A fitted model's guesses for known or invented materials (not first-principles results)

[ML-r2SCAN+rVV10] glassy Al₂O₃-P₂O₅-CaO-SiO₂ (15.4 mol% SiO₂, 13.7 mol% CaO and 8.5 mol% P₂O₅, balance Al₂O₃) (remark: a learned potential made the glass): elastic modulus (E) = 117 GPa
[ML-r2SCAN+rVV10] glassy Al₂O₃-ZrO₂-La₂O₃ (27.6 mol% ZrO₂ and 10.3 mol% La₂O₃, balance Al₂O₃) (remark: a learned potential made the glass): elastic modulus (E) = 133 GPa
[ML-r2SCAN+rVV10] glassy Al₀.₈₂Lu₀.₀₉Y₀.₀₉O₁.₅ (remark: a learned potential made the glass): elastic modulus (E) = 142 GPa
[ML-r2SCAN] glassy B₅₁Ni₃₃Nb₁₆ (remark: a learned potential made the glass; the modulus is about 15% above a fully relaxed glass's): elastic modulus (E) = 220 GPa
[ML-r2SCAN+rVV10] amorphous C78B20Co2 at 2.732 g/cm³ (remark: a learned potential made the glass): elastic modulus (E) = 458 GPa
[ML-r2SCAN] amorphous Fe39B42Co10Zr9 (remark: a learned potential made the glass; the modulus is about 15% above a fully relaxed glass's): elastic modulus (E) = 212 GPa
[ML-r2SCAN+rVV10] glassy La₂O₃/B₂O₃-doped SiO₂ (13.8 mol% La₂O₃ and 6 mol% B₂O₃) (remark: a learned potential made the glass): elastic modulus (E) = 62 GPa
[ML-r2SCAN+rVV10] glassy Si₀.₆₅Al₀.₂₉B₀.₀₆O₁.₁₁N₀.₄₈ (remark: a learned potential made the glass): elastic modulus (E) = 129 GPa
[ML-r2SCAN+rVV10] glassy Nb₀.₁Se₀.₉ (remark: a learned potential made the glass): elastic modulus (E) = 14.3 GPa
[ML-r2SCAN+rVV10] amorphous In31Zn29Zr26Al14 oxide (remark: a learned potential made the glass): elastic modulus (E) = 113 GPa
[ML-r2SCAN+rVV10] glassy S₆₃Te₂₄Ge₁₃ (remark: a learned potential made the glass): elastic modulus (E) = 14.5 GPa
[ML-r2SCAN+rVV10] glassy HfO₂-ZrO₂-TiO₂-Al₂O₃ (40.2 mol% ZrO₂, 12.4 mol% TiO₂ and 3.1 mol% Al₂O₃, balance HfO₂) (remark: a learned potential made the glass): elastic modulus (E) = 142 GPa
[ML-r2SCAN] melt-quenched amorphous Co₉₀Hf₇Ta₃ (remark: a learned potential made the glass; the modulus is about 15% above a fully relaxed glass's): elastic modulus (E) = 158 GPa
[ML-r2SCAN+rVV10] glassy As₂₉S₂₉Te₂₃Se₁₉ (remark: a learned potential made the glass): elastic modulus (E) = 15.9 GPa
[ML-r2SCAN] melt-quenched amorphous Ti₇₂Y₁₇Zr₁₁ (remark: a learned potential made the glass; the modulus is about 15% above a fully relaxed glass's): elastic modulus (E) = 66 GPa
[ML-r2SCAN+rVV10] glassy Ga₂O₃/Ta₂O₅-doped GeO₂ (10.2 mol% Ga₂O₃ and 2.8 mol% Ta₂O₅) (remark: a learned potential made the glass): elastic modulus (E) = 50.0 GPa
[ML-r2SCAN+rVV10] glassy Se₆₉As₃₁ (remark: a learned potential made the glass): elastic modulus (E) = 13.8 GPa
[ML-r2SCAN+rVV10] amorphous Zr33La27Zn25W15 oxide (remark: a learned potential made the glass): elastic modulus (E) = 92 GPa
[ML-r2SCAN+rVV10] amorphous Al87H8Ta5 at 2.337 g/cm³ (remark: a learned potential made the glass): elastic modulus (E) = 106 GPa
[ML-r2SCAN+rVV10] glassy Se₄₉Sb₂₇Al₂₄ (remark: a learned potential made the glass): elastic modulus (E) = 31.7 GPa
[ML-r2SCAN+rVV10] glassy In₂O₃-MgO-SnO₂ (32.9 mol% SnO₂ and 31.6 mol% In₂O₃, balance MgO) (remark: a learned potential made the glass): elastic modulus (E) = 118 GPa
[ML-r2SCAN+rVV10] glassy Sn₀.₉Ge₀.₁O₂ (remark: a learned potential made the glass): elastic modulus (E) = 121 GPa
[ML-r2SCAN+rVV10] glassy Se₄₃Ga₂₇Ge₂₂In₈ (remark: a learned potential made the glass): elastic modulus (E) = 48.5 GPa
[ML-r2SCAN] melt-quenched amorphous Co₇₉B₂₁ (remark: a learned potential made the glass; the modulus is about 15% above a fully relaxed glass's): elastic modulus (E) = 179 GPa